Machine-learning estimates, not calculations

compound & system & method & result \\
\hline
zincblende aluminum arsenide & Li$_\text{i}$-La$_\text{Al}$ pair & ML-HSE06 hybrid DFT & pairing energy for La$_\text{Al}^{×}$ + Li$_\text{i}^{•}$ → (La$_\text{Al}$-Li$_\text{i}$)$^{•}$ (energy cost of separating the pair) 0.21 eV \\
3C-silicon carbide & diffusion of the Co$_\text{Si}$-V$_\text{Si}$ complex, singly negative & surrogate HSE06 hybrid DFT & migration barrier 4.45 eV \\